amorphous Te₅₈Ge₄₂ by an ML model of a learned potential → dens. 5.4 g cm⁻³
amorphous As76Sc24 oxide by an ML model of a learned potential → dens. 3.6 g cm⁻³